Predictions of a model fitted to DFT (not simulated directly)

## crystalline Ti$_3$Nb gate on a-ZrO$_2$
ML-r2SCAN results
remark: a learned potential made the glass
unrelaxed W$_{sep}$: 4.7 J/m²

## Ga$_{0.875}$Al$_{0.125}$As/GaP on a (001) GaP substrate
ML-HSE06 + SOC results
remark: this method failed a lab check
conduction band discontinuity ΔE$_c$ (positive if higher in GaP): 0.1 eV

## InNbTi$_6$ (space group Amm2, orthorhombic)
ML-PBEsol results
E$_f$: 0.0 eV/atom

## Ni10Bi4O3 (space group I4/mmm)
ML-r²SCAN+rVV10, quasi-harmonic to first order results
direction-averaged linear expansion coefficient α$_L$(300 K) computed with the r2SCAN functional: 14 ppm/°C

## CGaTi$_3$(301) surface (space group P4/mbm, tetragonal)
ML-RPBE results
RPBE ΔE$_{ads}$(*N): -2.5 eV

## Br$_{30}$Ce$_2$In$_5$V$_3$ (space group C2/m, monoclinic)
ML-r²SCAN+U+rVV10 results
hole effective mass: 21 m₀

## C$_2$Ce$_2$Re (space group Pnma, orthorhombic)
ML-r2SCAN results
shear modulus of elasticity: 57 GPa

## Ag$_2$GePbSe$_4$ (space group I222, orthorhombic)
ML-r²SCAN and r²SCAN+rVV10 results
static dielectric constant: 30